At the ML-r2SCAN+rVV10 level, amorphous B74Mg16Ni10 oxide (remark: a learned potential made the glass) shows a formation energy of -2.54 eV per atom. At the ML-r2SCAN+rVV10 level, melt-quenched amorphous Si₂₄.₉Y₁₂.₈O₄₈.₆N₁₃.₇ (remark: a learned potential made the glass) shows a formation energy of -2.83 eV per atom. According to ML-r2SCAN+rVV10, amorphous Zr66Si20Ti14 oxide (remark: a learned potential made the glass) has a formation energy of -3.46 eV per atom. According to ML-r2SCAN+rVV10, melt-quenched amorphous Bi₄₂O₄₈.₂N₉.₉ (remark: a learned potential made the glass) has a formation energy of -1.08 eV per atom.